Q: What does ML-HSEsol give for Ca<sub>9</sub>As<sub>2</sub>Se<sub>6</sub> (Pnna, orthorhombic) (remark: without LO-TO splitting)?
A: The highest Γ-point phonon frequency is 270 cm-1.